Surrogate-model predictions

| Crystal | Functional | Work of interfacial separation [J m-2] |
|---|---|---|
| Fm-3m KH(100) on F-43m InAs(100) | surrogate r2SCAN+rVV10 | 0.6 |